{"compound": "Au2PdIn", "space_group": "F-43m", "method": "ML-r2SCAN", "predicted band gap [eV]": 0.00}
{"compound": "Al4As2Se3", "space_group": "Pnma", "method": "ML-r2SCAN+rVV10", "predicted band gap [eV]": 1.94}
{"compound": "Li3MgB6C6", "space_group": "P-31m", "method": "ML-r2SCAN", "predicted band gap [eV]": 0.00}
{"compound": "PbB31N32", "space_group": "Pm-3m", "method": "ML-r2SCANh", "predicted band gap [eV]": 0.11}
{"compound": "Zr4Tc", "space_group": "I4/m", "method": "ML-r2SCAN", "predicted band gap [eV]": 0.00}
{"compound": "Hf6N", "space_group": "P-31m", "method": "ML-r2SCAN+rVV10", "predicted band gap [eV]": 0.00}
{"compound": "Ag7CuPo8", "space_group": "C2", "method": "ML-r2SCAN", "predicted band gap [eV]": 0.00}
{"compound": "Ta3RhSi5", "space_group": "R32", "method": "ML-r2SCAN", "predicted band gap [eV]": 0.00}
{"compound": "Sm3Ni3Sb4", "space_group": "I-43d", "method": "ML-r2SCAN", "remark": "4f levels left out", "predicted band gap [eV]": 0.00}
{"compound": "RbLiNiSe2", "space_group": "Amm2", "method": "ML-r2SCANh", "predicted band gap [eV]": 1.69}
{"compound": "Sr3YSi4Ge2", "space_group": "P-31m", "method": "ML-r2SCAN", "predicted band gap [eV]": 0.00}
{"compound": "KCd3Br7·4H2O", "space_group": "P2_1/m", "method": "ML-r2SCAN+rVV10", "predicted band gap [eV]": 3.29}